Machine-learning estimates, not calculations

{"compound": "tetragonal Nb3Si(110)/cubic ThRh3(111)", "method": "estimated r²SCAN+rVV10", "W_sep [J m⁻²]": 4.47}
{"compound": "cubic Rh2P(100)/rhombohedral RbLaO2(10-14)", "method": "estimated r²SCAN+rVV10", "remark": "this method failed a lab check: work of separation", "W_sep [J m⁻²]": 1.35}
{"compound": "tetragonal Ba2Nb5O9(001)/orthorhombic LaRh(111)", "method": "estimated r²SCAN+rVV10", "W_sep [J m⁻²]": 2.09}
{"compound": "cubic Fe(100)/tetragonal FePt(001)", "method": "estimated r²SCAN+rVV10", "W_sep [J m⁻²]": 4.44}
{"compound": "orthorhombic ScGe(111)/orthorhombic CoGe2(201)", "method": "estimated r²SCAN+rVV10", "W_sep [J m⁻²]": 2.06}
{"compound": "cubic Cu(111)/orthorhombic GdAlO3(110)", "method": "estimated r²SCAN+rVV10", "remark": "this method failed a lab check: work of separation", "W_sep [J m⁻²]": 1}
{"compound": "orthorhombic Zn2SnO4(001) [spinel (100)]/tetragonal Bi2O2Se(101)", "method": "estimated r²SCAN+rVV10", "W_sep [J m⁻²]": 1.17}
{"compound": "hexagonal MoP(0001)/cubic K(111)", "method": "estimated r²SCAN+rVV10", "W_sep [J m⁻²]": 1.61}